# Machine-learning estimates for known or invented materials

With ML-r2SCAN+rVV10, we obtain for Ge–Se–S glass (22 at.% Ge, 36 at.% Se and 42 at.% S) (remark: a learned potential made the glass) a formation energy of -0.14 eV/atom. With ML-r2SCAN+rVV10, we obtain for B–C–N glass (41 at.% B, 39 at.% C and 20 at.% N, ρ = 3.014 g/cm³) (remark: a learned potential made the glass) a formation energy of 0.02 eV/atom.